Surrogate-model predictions

bixbyite In2O3 (Ia-3), 1NN complex of the Si_In substitutional defect with a single As atom replacing O by ML-predicted HSE06 (remark: shallow levels aren't counted) -> energy of the +6/+4 transition above the valence band top 0.88 eV
β-Ga2O3 (C2/m), Te at an O site next to a Be interstitial by estimated HSE06 (remark: shallow levels aren't counted) -> +6/+4 charge-state transition energy above the VBM 0.46 eV
Hf0.5Zr0.5O2 in hafnia's polar orthorhombic form, with Hf and Zr in alternate (001) planes, Cd at a site normally held by Zr immediately neighbouring an interstitial Co atom by ML-estimated HSE06 (remark: shallow levels aren't counted) -> energy of the +1/0 transition above the valence band top 1.98 eV
2H-MoS2 (P63/mmc), P substituting for S as a nearest neighbour of the Ge_Mo substitutional defect by ML-predicted HSE06 (remark: shallow levels aren't counted) -> energy of the -2/-3 transition above the valence band top 1.42 eV
quartz-type GeO2, Ni atom occupying a Ge site paired with Si in place of one Ge atom by estimated HSE06 (remark: shallow levels aren't counted) -> 0/-1 thermodynamic level (from VBM) 2.66 eV
monoclinic HfO2, K interstitial next to a vacancy left by a missing Hf atom by ML-estimated HSE06 (remark: shallow levels aren't counted) -> ε(0/-1) above the valence band maximum 1.56 eV
InGaZnO4 (P2/m), nearest-neighbor pair of an extra, interstitial O atom and Ge on the In site, an ordered alloy by ML-estimated HSE06 (remark: shallow levels aren't counted) -> transition level above valence band (+1/-1) 2.44 eV
beta-SiC, Cl on the Si sublattice directly beside Sn occupying one Si site by estimated HSE06 (remark: shallow levels aren't counted) -> +1/0 thermodynamic level (from VBM) 2.07 eV